Neural-network predictions for possibly hypothetical materials (not first-principles results)

Q: What does ML-r²SCAN+U+rVV10 give for trigonal KSnVCl₆ (P312)?
A: The electron effective mass in the ab plane is 6 m0.